Estimated by a model fitted to DFT

[surrogate r²SCAN+rVV10] VB2(10-11)/Au(100): interface separation energy = 2.55 J/m²
[surrogate r²SCAN+rVV10] Fm-3m Ir(111) on P-3m1 Ge2As2Te5(0001) (remark: this method failed a lab check: work of separation): interface separation energy = 1.74 J/m²
[surrogate r²SCAN+rVV10] Ta2N(10-10)/Mo5Si3(101): interface separation energy = 4.91 J/m²
[surrogate r²SCAN+rVV10] Cr(110) on Mo2B(101) (CuAl2 type) (remark: this method has passed no lab check, and failed one on pairs that react): work of interfacial separation per unit area = 4.3 J/m²
[surrogate r²SCAN+rVV10] Fm-3m HfN(100) on Pna21 ZnSiN2(010) (remark: this method failed a lab check: work of separation): interface separation energy = 2.03 J/m²
[surrogate r²SCAN+rVV10] La2Si2O7(011)/hexagonal GaN(11-20): interface separation energy = 1.23 J/m²
[surrogate r²SCAN+rVV10] Pd2B(010)/Co2AlSi2(0001): interface separation energy = 2.57 J/m²
[surrogate r²SCAN+rVV10] Bi2Ru2O7(110)/Cu(110): interface separation energy = 2.21 J/m²
[surrogate r²SCAN+rVV10] Pnma Ni2Ge(001) on F-43m InP(110) (remark: this method failed a lab check: work of separation): interface separation energy = 2.31 J/m²
[surrogate r²SCAN+rVV10] Pd3Te2(010)/Gd2BiO2(001): interface separation energy = 2.67 J/m²
[surrogate r²SCAN+rVV10] V5Si3(100)/Ba2ZrO4(001) (remark: this method failed a lab check: work of separation): interface separation energy = 1.54 J/m²
[surrogate r²SCAN+rVV10] AlP(110)/Zn3P2(100): interface separation energy = 1.85 J/m²
[surrogate r²SCAN+rVV10] Ag3Sn(100)/Ca4As2O(001) (remark: this method failed a lab check: work of separation): interface separation energy = 0.95 J/m²
[surrogate r²SCAN+rVV10] Ta(110)/SrNb4O6(001): interface separation energy = 2.17 J/m²
[surrogate r²SCAN+rVV10] Pm-3m Ba3SnO(110) on R3m NiS(11-20): interface separation energy = 1.68 J/m²
[surrogate r²SCAN+rVV10] P63/mmc Cd(10-10) on Pnma Cs2S(100) (remark: this method failed a lab check: work of separation): interface separation energy = 0.42 J/m²
[surrogate r²SCAN+rVV10] Ag2F(10-10)/Sr3Sn2O7(100) (remark: this method failed a lab check: work of separation): interface separation energy = 1.19 J/m²
[surrogate r²SCAN+rVV10] TbTe(100)/LaPd3(111): interface separation energy = 1.48 J/m²
[surrogate r²SCAN+rVV10] TiAlN2(001) [rock salt (100)]/ScPO4(110) (remark: this method failed a lab check: work of separation): interface separation energy = 1.31 J/m²
[surrogate r²SCAN+rVV10] Fm-3m Ag(100) on Fm-3m Au(111): interface separation energy = 2.27 J/m²
[surrogate r²SCAN+rVV10] Ni3Si(110)/Fe3Al2Si4(010): interface separation energy = 4.78 J/m²
[surrogate r²SCAN+rVV10] MgCu2(111)/Cu2GeTe3(010): interface separation energy = 1.35 J/m²
[surrogate r²SCAN+rVV10] ZrTe(10-10)/PbSe(110) (remark: this method failed a lab check: work of separation): interface separation energy = 0.42 J/m²
[surrogate r²SCAN+rVV10] Fm-3m Al(110) on P42/mnm GeO2(110) (remark: this method failed a lab check: work of separation): interface separation energy = 1.72 J/m²
[surrogate r²SCAN+rVV10] SbI3(10-11)/Cu2ZnGeS4(001): interface separation energy = 0.33 J/m²
[surrogate r²SCAN+rVV10] Bi2Te2S(0001)/tetragonal GeO2(100): interface separation energy = 0.22 J/m²
[surrogate r²SCAN+rVV10] LuIr2(100)/Bi2GeTe4(0001) (remark: this method failed a lab check: work of separation): interface separation energy = 2.01 J/m²
[surrogate r²SCAN+rVV10] WB(112)/RbLaS2(10-14) (remark: this method failed a lab check: work of separation): interface separation energy = 1.23 J/m²
[surrogate r²SCAN+rVV10] MnBi(10-10)/InF3(10-14) (remark: this method failed a lab check: work of separation): interface separation energy = 1.28 J/m²
[surrogate r²SCAN+rVV10] LaZn(100)/cubic ZnS(110) (remark: this method failed a lab check: work of separation): interface separation energy = 1.65 J/m²
[surrogate r²SCAN+rVV10] Cu2CdGeTe4(001)/SrTiN2(001): interface separation energy = 0.61 J/m²
[surrogate r²SCAN+rVV10] TiSi2(111) (Fddd)/Pd2Si(10-10): interface separation energy = 2.95 J/m²